# Predictions of a model fitted to DFT for materials that may not exist (not simulated directly)

Q: What does ML-DFT-HSE06 give for ordered Na₁.₅Li₁.₅La₄S₆O₆ [P1̄]?
A: The estimated Eg is 2.75 eV.

Q: What does ML-DFT-r2SCAN give for Ca₂AlNiSbO₃ [P1] (remark: without LO-TO splitting)?
A: The maximum zone-center phonon frequency (no LO-TO splitting) is 706 cm^-1.

Task: estimate the ML-r2SCAN with HSE06's shift result for non-crystalline Al₁₄As₁₉Te₆₇ (at.%) (remark: a learned potential made the glass; this method failed a lab check).
Answer: estimated Tauc gap 0.77 eV

Q: What does ML-DFT-r2SCAN give for the (010) W₄MoO₁₂ surface [C2/m]?
A: The surface energy γ is 1.02 J/m2.

Task: estimate the ML-r2SCAN+rVV10 with HSE06 band edges result for cubic CdSe(110)/trigonal Se(101̄0).
Answer: Ev(CdSe) - Ev(Se) -0.35 eV

Q: What does ML-DFT-r2SCAN give for non-crystalline HfO₂-TiO₂-ZrO₂ (molar ratio 82:13:5) (remark: a learned potential made the glass)?
A: The DC dielectric constant is 20.5.

Task: estimate the ML-r2SCAN and r2SCAN+rVV10 result for sodium cyanate [P2₁/m].
Answer: high-frequency relative permittivity 2.29

Task: estimate the ML-r2SCAN+rVV10 result for cubic Ir₃Ge₇(100)/rhombohedral Pt₃Te₄(0001) (remark: this method failed a lab check).
Answer: W_sep 1.08 J/m2

Q: What does ML-r2SCAN+rVV10 give for 1L-h-BN contacted by Ir(100)?
A: The ideal work of separation (unrelaxed) is 0.50 J/m2.

Q: What does ML-r2SCAN+rVV10 give for the (211) Pd₂ThS₄ surface [I4₁/a]?
A: The surface energy γ is 1.05 J/m2.

Task: estimate the ML-r2SCAN+rVV10 result for non-crystalline ZrO₂–TeO₂–La₂O₃ (58.1 mol% ZrO₂, 30.2 mol% TeO₂, 11.7 mol% La₂O₃) (remark: a learned potential made the glass).
Answer: elastic modulus (E) 83 GPa

Task: estimate the ML-r2SCAN+rVV10 result for monolayer α-In2Se3 (octahedral In down) on Sn(100).
Answer: ideal work of separation (unrelaxed) 0.46 J/m2

Task: estimate the ML-HSE06 on a learned potential's paths result for Ca migration by the vacancy mechanism in Ca3SnS4 [Pmm2] (charge: 2, path: the easiest).
Answer: migration energy ΔEm 1.25 eV

Q: What does ML-DFT-r2SCAN give for Lu₃Pt [Imm2]?
A: The bulk modulus B is 70 GPa.

Q: What does an ML model of a dielectric-dependent hybrid with spin–orbit coupling give for the β-(Al₀.₃₇₅Ga₀.₆₂₅)₂O₃/β-AlIn₀.₅Ga₀.₅O₃ heterojunction grown on β-Ga₂O₃(2̄01) (remark: this method failed a lab check)?
A: The Ec(β-AlIn₀.₅Ga₀.₅O₃) - Ec(β-Al₀.₇₅Ga₁.₂₅O₃) is -0.28 eV.

Q: What does ML-DFT-r2SCAN give for non-crystalline Al₂O₃–HfO₂–BaO (42.9 mol% Al₂O₃, 45.7 mol% HfO₂, 11.4 mol% BaO) (remark: a learned potential made the glass)?
A: The DC dielectric constant is 12.1.